Estimated by a model fitted to DFT

Formula	Method	Remark	Work of separation W<sub>sep</sub> [J/m2]
Pm-3m ZrRu(100) deposited on C2/m TaSb<sub>2</sub>(20-1)	ML-estimated r²SCAN+rVV10	-	2.9
Fm-3m NdS(100) deposited on P4<sub>2</sub>/mnm MnO<sub>2</sub>(100)	ML-estimated r²SCAN+rVV10	this method failed a lab check: work of separation	2.2
Pm-3m TiIr<sub>3</sub>(100) deposited on Fd-3m YPt<sub>2</sub>(100)	ML-estimated r²SCAN+rVV10	-	4.4
Fm-3m TbAs(100) deposited on P-4m2 HgCdTe<sub>2</sub>(001) [zincblende (100)]	ML-estimated r²SCAN+rVV10	this method failed a lab check: work of separation	0.5
Fm-3m Pd(111) on P-6m2 WC(10-10)	ML-estimated r²SCAN+rVV10	-	4.4
BaF<sub>2</sub>(111)/Cu<sub>3</sub>Au(111) interface	ML-estimated r²SCAN+rVV10	this method failed a lab check: a work of adhesion's change between two substrates	0.5
Ta(110) on ThO2(111) (fluorite structure)	ML-estimated r²SCAN+rVV10	this method failed a lab check: a work of adhesion's change between two substrates	1.5
I4/m Nb5Te4(110) on P63/mmc Mo2GaC(10-10)	ML-estimated r²SCAN+rVV10	-	1
P-6m2 WC(10-10) on Pnma SrSnO3(010)	ML-estimated r²SCAN+rVV10	this method failed a lab check: work of separation	2
F-43m CdS(100) deposited on F-43m VFeSb(100)	ML-estimated r²SCAN+rVV10	-	2.3
I4/mmm Sr<sub>2</sub>ZnN<sub>2</sub>(001) deposited on Pnma MoO<sub>3</sub>(100)	ML-estimated r²SCAN+rVV10	-	1.1
Fm-3m ScS(100) deposited on Fm-3m Pt(110)	ML-estimated r²SCAN+rVV10	-	3.3